This document contains no calculations or measurements, only machine-learned estimates of what each named method would give. Some random noise has been added.

In the case of the Mo-on-Si substitution as a nearest neighbour of a substitutional Zn atom in silicon, the neutral-state binding energy from estimated HSE06 is 0.33 eV.
The estimated HSE06 functional places the capture energy (drop in energy on adding one neutral interstitial to the neutral cluster) for a single Nb interstitial added to the dopant-decorated vacancy N3V in Si (Fd-3m) at 1.5 eV.
Density functional theory with estimated HSE06 puts the complex binding energy (sum of the two neutral formation energies minus that of the neutral pair) for the 1NN complex of Ta at an interstitial site with a single La atom replacing Ge in SiGe (F-43m) at 2.5 eV.
The estimated HSE06 number for the binding energy (neutral pair relative to its separate neutral parts, positive if bound) of a complex of an extra Al atom between lattice sites and Cu on the Si sublattice at nearest-neighbour separation in SiGe (F-43m) is about 2.8 eV.
The value we adopt for the estimated HSE06 pair binding energy of the Sc_Si substitutional defect and one O atom in place of a host Si atom on neighbouring sites in Si (remark: all defects neutral) is 3.1 eV.
The stepwise interstitial binding energy that estimated HSE06 assigns to the defect in Si made by adding one Ru atom in an interstitial position to a complex of one vacancy and three Sn on adjoining lattice sites (remark: all defects neutral) is about 2.7 eV.
Based on estimated HSE06, the full dissociation energy (cost of separating the cluster into a vacancy and individual dopants, all neutral) for a single Se3ZnV defect in germanium is estimated at 7.7 eV.
According to estimated HSE06, the interstitial trapping energy for one W atom in an interstitial position attached to the vacancy-dopant cluster Mg4V in germanium (remark: all defects neutral) equals 2.5 eV.
What does estimated HSE06 give for the neutral binding energy (referenced to the two isolated neutral defects, positive if pairing is favoured) of substitutional Se on the Si site and Ba on the Ge sublattice side by side in SiGe, ordered as zinc blende (the real alloy is random)? about 2.81 eV.
Density functional theory with estimated HSE06 puts the trapping energy (energy released when the neutral cluster binds one more neutral interstitial) for the complex formed when one B atom in an interstitial position joins the vacancy-dopant cluster Bi3V in germanium at 2.6 eV.
